Formula, Space group, System, Functional, Result
rhombohedral CsInP3, "R-3m, rhombohedral", -, ML-vdW-DF-cx, energy of formation -0.32 eV/atom
monoclinic Mn2NiS4, "C2, monoclinic", (3 0 -1) slab, ML-r2SCAN+rVV10, surface energy 0.67 J/m2